Machine-learning estimates, not calculations

- C2/m CuAl(11-2) on I-42d AgInS2(101): surrogate r²SCAN+rVV10 (remark: this method failed a lab check: work of separation) work of separation 1.39 J/m²